Crystal & Space group & Theory & Remark & Result \\
\hline
amorphous Ni43Ta35Nb22 oxide & - & ML-r²SCAN+rVV10 & a learned potential made the glass & formation energy -2.6 eV/atom \\
Sr$_5$LaSnSbSe$_4$O$_7$ & No. 1 & ML-r²SCAN & - & bulk modulus 58 GPa \\
Rb2Hf2Cu2GeO8 & P21/c & ML-r²SCAN & - & electron effective mass 0.7 electron masses \\
amorphous TaSiScO$_x$ (Ta:Si:Sc = 64:23:13) & - & ML-r²SCAN+rVV10 & a learned potential made the glass & Young's modulus 86 GPa \\
CoAl(110) on NbC(110) (rock salt structure) & - & ML-r²SCAN+rVV10 & this method failed a lab check & work of separation 3.9 J/m² \\
B in Ir at 900 K & - & ML-r²SCAN & - & free energy of segregation to grain boundaries -1.6 eV \\
Rb$_4$Ag$_2$BiAs & No. 38 & ML-HSE06 & - & estimated band gap 1.6 eV \\
MgTe/Mg$_{0.75}$Cd$_{0.25}$Te heterojunction grown on CdSe$_{0.25}$Te$_{0.75}$(001) & - & ML-HSE06 + spin-orbit coupling & this method failed a lab check & hole barrier from the first layer into the second -0.2 eV \\